Rb6Li2Zn8P15 (space group R3m) was studied in ML-r2SCAN+rVV10, where its atomisation energy per atom equals 2.93 eV per atom.
W2Pd3Au2 (space group P-31m) was studied in ML-DFT (r2SCAN), where its atomisation energy per atom equals 5.06 eV per atom.
Cu7Ag2TePt7S16 (space group P6222) was studied in ML-r2SCAN+rVV10, where its atomisation energy per atom equals 4.31 eV per atom.
Mg3Pd4Fe7 (space group I-4) was studied in ML-DFT (r2SCAN), where its atomisation energy per atom equals 3.93 eV per atom.
Ti4Ga6Ge9Os3 (space group P-3m1) was studied in ML-DFT (r2SCAN), where its atomisation energy per atom equals 4.54 eV per atom.
Within ML-r2SCAN+rVV10, Be3Ag6Hg3MoWO20 (space group P2) is found to have an atomisation energy per atom of 4.24 eV per atom.
Zr9Ti5CuS13 (space group P42/n) was studied in ML-DFT (r2SCAN), where its atomisation energy per atom equals 5.72 eV per atom.
Within ML-DFT (r2SCAN), Cu2TaO4F (space group Pnnm) is found to have an atomisation energy per atom of 5.45 eV per atom.
Within ML-DFT (r2SCAN), NiAs-type CoAs is found to have an atomisation energy per atom of 3.99 eV per atom.
Os2TaIn (space group Fm-3m) was studied in ML-r2SCAN+rVV10, where its atomisation energy per atom equals 7.07 eV per atom.
Within ML-DFT (r2SCAN), Rb2Bi2Te3O (space group C2/m) is found to have an atomisation energy per atom of 2.89 eV per atom.
Within ML-DFT (r2SCAN), TcBr3 (space group R-3m) is found to have an atomisation energy per atom of 3.16 eV per atom.